Crystal, Space group, System, Method, Result
Ca5Mn2O8 (calcium manganese oxide), Immm, absolute temperature 300 K, ML-r2SCAN+U+rVV10, isotopically pure lattice thermal conductivity 6.5 W/(m K)
intermetallic Hf2NbAl, Cmcm, -, "ML-r2SCAN, quasi-harmonic to first order", mean linear thermal expansion at 300 K by r2SCAN 7.5 10⁻⁶/K